Surrogate-model predictions for materials that may not exist (not first-principles results).

Sn0.65Si0.22Al0.13O1.935 glass by ML-r²SCAN (remark: a learned potential made the glass) → static dielectric constant 11.3